Sc2CrVO6 (No. 146) | ML-r²SCAN+U | energy separation to the next conduction band of the same spin: 0.76 eV
Rb3NiAg3Cl8 (No. 225) | ML-r²SCAN+U | energy separation to the next conduction band of the same spin: 0.09 eV
LiFeF3 (No. 63) | ML-r²SCAN+U | energy separation to the next conduction band of the same spin: 0.10 eV
La6MnSn2S14 (P3) | ML-r²SCAN | energy separation to the next conduction band of the same spin: 0.03 eV
Si30CoCrO32 (No. 123) | ML-r²SCAN+U | energy separation to the next conduction band of the same spin: 0.09 eV
SrMn3(VO4)3 (Imma) | ML-r²SCAN+U | energy separation to the next conduction band of the same spin: 0.04 eV
CuF5 (I4mm) | ML-r²SCAN+rVV10 | energy separation to the next conduction band of the same spin: 0.18 eV
AgPuF6 (No. 148) | ML-r²SCAN+U | energy separation to the next conduction band of the same spin: 0.03 eV
Cs3NaVCl6 (No. 167) | ML-r²SCAN+U+rVV10 | energy separation to the next conduction band of the same spin: 0.00 eV
Ca2ZrV2Ge4BO16 (P-1) | ML-r²SCAN+U | energy separation to the next conduction band of the same spin: 0.15 eV
Cs4Li3Tl2Cu3F18 (No. 143) | ML-r²SCAN | energy separation to the next conduction band of the same spin: 0.08 eV
ScNiNpO6 (No. 163) | ML-r²SCAN+U | energy separation to the next conduction band of the same spin: 0.00 eV
manganese orthoarsenate (No. 14) | ML-r²SCAN+U | energy separation to the next conduction band of the same spin: 1.40 eV
Ni5OF11 (P1) | ML-r²SCAN+U | energy separation to the next conduction band of the same spin: 0.88 eV
Suzuki-type Na6MnBr8 | ML-r²SCAN | energy separation to the next conduction band of the same spin: 0.06 eV
MnTl2I2Cl6 (No. 12) | ML-r²SCAN+U+rVV10 | energy separation to the next conduction band of the same spin: 0.41 eV
BaFe4F12 (C2/m) | ML-r²SCAN+U | energy separation to the next conduction band of the same spin: 0.03 eV
Mn3(Ge2O7)2 (P1) | ML-r²SCAN+U | energy separation to the next conduction band of the same spin: 0.14 eV
Mn4B2S6O25 (No. 147) | ML-r²SCAN+U | energy separation to the next conduction band of the same spin: 0.01 eV
Ac2ScMoO6 (P21/c) | ML-r²SCAN+U | energy separation to the next conduction band of the same spin: 0.11 eV
Cs2Cu2FeO4 (P-1) | ML-r²SCAN+U | energy separation to the next conduction band of the same spin: 0.06 eV
RbNa2GdBr6 (R3) | ML-r²SCAN+rVV10 | energy separation to the next conduction band of the same spin: 0.02 eV
(NH4)2V(SO4)F3 (P21/c) | ML-r²SCAN+U+rVV10 | energy separation to the next conduction band of the same spin: 0.00 eV
AlMoHf4O12 (C2) | ML-r²SCAN+U | energy separation to the next conduction band of the same spin: 0.21 eV